## orthorhombic La2CuInS5 [Pnma]
ML-r2SCAN+rVV10 results
isotopically pure average lattice thermal conductivity at 300 K (r2SCAN, BTE): 1.45 W m⁻¹ K⁻¹

## amorphous S52Ta48 oxide
ML-r2SCAN+rVV10 results
remark: a learned potential made the glass
density: 5.03 g/cm^3

## tetragonal Ba2AuPd3Sb4 [P-4m2]
ML-r2SCAN+rVV10 results
compression modulus: 81 GPa

## Mn4Si3 [Cmcm], (130) surface
ML-r2SCAN results
workfunction: 4.45 eV

## hexagonal Li2ZnGe [P6_3/mmc], (0001)-oriented surface
an ML model of the study of adsorption in HSE06 (starting from r2SCAN+rVV10's structures) results
ΔE_S* (HSE06): -0.91 eV

## rhombohedral MgAl2GeO6 [R3], (0001)-oriented surface, from the bulk band edges
ML-HSE06 results
ionization potential: 6.85 eV

## monoclinic Pb2ZnO2Br2 [C2/m]
ML-r2SCAN+rVV10 results
remark: without LO-TO splitting
ω_max(Γ): 541 cm⁻¹

## β-Ga2O3/β-Al0.25Ga1.75O3 on β-Al0.25In0.25Ga1.5O3(010)
an ML model of a dielectric-dependent hybrid with spin–orbit coupling results
remark: this method failed a lab check
valence band discontinuity ΔE_v (positive if higher in the first layer): -0.03 eV